## Nb8Pd5V12W25 (space group C2/m, monoclinic)
ML-r2SCAN meta-GGA results
interband part of Im ε(ω) at a photon energy of 3 eV: 21.2